Surrogate-model predictions

[surrogate HSE06] zinc-blende GaAs, single Na interstitial and substitutional Sn on the Ga site on neighbouring sites: binding energy for all-neutral constituents = -0.03 eV
[surrogate r2SCAN] ZnS, interstitial Br with charge +1, zinc-blende: energy barrier for diffusion (excluding formation) = 0.67 eV
[ML-predicted HSE06] bixbyite In2O3, Br_O substitutional defect in the first coordination shell of an empty In lattice site (remark: shallow levels aren't counted): E_C − ε(+2/+1) = 1.53 eV
[ML-predicted HSE06] ZrO2, interstitial Cl in charge state +3, monoclinic: migration energy = 2.1 eV
[estimated HSE06] h-BN (space group P63/mmc), C_B-F_N pair (remark: shallow levels aren't counted): +1/0 ionization level above the VBM = 3.6 eV
[ML-predicted HSE06] diamond, B_C-H_i pair (remark: shallow levels aren't counted): ε(0/-1) above the valence band maximum = 3.82 eV
[ML-HSE06] wurtzite GaN, extra C atom between lattice sites directly beside Hf occupying one Ga site (remark: shallow levels aren't counted): charge transition level (+2/+1) below the conduction band minimum = 1.99 eV
[estimated HSE06] 4H-SiC (space group P63mc), Sn on Si's site next to interstitial Si: charge-neutral pair binding energy = -0.09 eV
[ML-predicted HSE06] β-Si3N4, substitutional Zr on the Si site immediately neighbouring the K interstitial: binding energy for Zr_Si(-2) + K_i(+1) → Zr_Si–K_i(-1) = 1.98 eV
[ML-estimated HSE06] cubic Y2O3, substitutional arsenic on the oxygen sublattice paired with a Ca_Y substitution: reaction energy gain for As_O(+1) + Ca_Y(-1) → As_O–Ca_Y(0) = 0.78 eV
[ML-predicted HSE06] In0.5Ga0.5As, with In and Ga in alternate (001) planes (the real alloy is mostly random), lutetium in place of one indium atom next to tantalum on the indium site: binding energy associated with Lu_In(0) + Ta_In(+2) → Lu_In–Ta_In(+2) = -0.01 eV
[surrogate HSE06] baddeleyite-type HfO2, C on Hf's site next to Lu on Hf's site: complex binding energy for total charge +2 = 1.12 eV
[surrogate HSE06] wurtzite ZnO, complex of interstitial Be and interstitial H: equilibrium binding energy at the valence band's top = -0.84 eV
[estimated HSE06] silicon, Zr_Si substitutional defect in the first coordination shell of the Li interstitial: binding energy for all-neutral constituents = 0.18 eV
[ML-predicted HSE06] 2H-WSe2, complex of As substituting for W and Ta on the W site: reaction energy gain for As_W(-1) + Ta_W(-1) → As_W–Ta_W(-2) = -0.43 eV
[ML-predicted HSE06] rhombohedral LaAlO3, one Zr atom in place of a host La atom with S on the O sublattice as its nearest neighbour: neutral-state association energy = 0.47 eV
[ML-estimated HSE06] cubic CdTe, interstitial Cd next to interstitial O (remark: shallow levels aren't counted): +2/0 ionization level above the VBM = 1.45 eV
[ML-predicted HSE06] germanium, Ga_Ge-Be_i pair: E_B (neutral) = 0.89 eV
[estimated HSE06] SiGe, ordered as zinc blende (the real alloy is random), one Mg atom in place of a host Ge atom and the Ge-on-Si substitution on neighbouring sites (remark: shallow levels aren't counted): transition level above valence band (0/-2) = 0.47 eV
[estimated HSE06] α-Al2O3, nearest-neighbor pair of an O_i interstitial and substitutional iron on the aluminum sublattice (remark: shallow levels aren't counted): transition level below conduction band (-1/-2) = 3.97 eV
[ML-HSE06] bulk 2H-MoS2, B on the Mo site paired with Cu at a Mo site: binding energy of the pair in charge state -1 = 0.79 eV
[estimated HSE06] GaP, Mn in interstitial configuration in charge state +3, zinc-blende: migration barrier = 1.18 eV
[surrogate HSE06] Hf0.5Zr0.5O2 in hafnia's polar orthorhombic form, with Hf and Zr in alternate (001) planes, nearest-neighbor pair of silicon replacing a hafnium atom and a Sb_Zr substitution: binding energy (attraction positive) for Sb_Zr(-1) + Si_Hf(0) → Sb_Zr–Si_Hf(-1) = 0.54 eV
[surrogate HSE06] β-Ga2O3 (space group C2/m), single Fe atom replacing Ga directly beside Ni on the Ga sublattice: charge-conserving binding energy for Fe_Ga(0) + Ni_Ga(-1) → Fe_Ga–Ni_Ga(-1) = 0 eV
[ML-estimated HSE06] alpha-quartz SiO2 (space group P3221), H_i defect and the C interstitial on neighbouring sites (remark: shallow levels aren't counted): +3/+1 thermodynamic level below the CBM = 6.69 eV
[ML-predicted r2SCAN] Y3Al5O12 (space group Ia-3d), Ca interstitial in charge state +2, garnet: diffusion barrier = 0.85 eV
[ML-HSE06] sinoite (Si2N2O), substitutional tungsten on the silicon sublattice beside selenium at an oxygen site: binding energy (positive if they attract) (Se_O(0) + W_Si(+1) → Se_O–W_Si(+1)) = 0.85 eV
[ML-predicted HSE06] hexagonal La2O3, first-neighbour pair formed by C on the O sublattice and Mg substituting for La: energy released by the reaction C_O(+2) + Mg_La(-1) → C_O–Mg_La(+1) = 1.41 eV
[ML-estimated r2SCAN] SnO (space group P4/nmm), interstitial Co atoms in charge state +1, tetragonal: kinetic barrier to long-range diffusion = 0.64 eV
[ML-predicted HSE06] wurtzite AlN, Sn substituting for Al beside B replacing an Al atom (remark: shallow levels aren't counted): E(+1/-1) − E_VBM = 4.27 eV
[estimated HSE06] zinc-blende ZnTe, interstitial H next to interstitial Li: binding energy for all-neutral constituents = 2.89 eV
[ML-estimated r2SCAN] CoSi2 (space group Fm-3m), Cr on the Co site paired with a Co vacancy, fluorite-type: energy barrier for diffusion (excluding formation) = 2.52 eV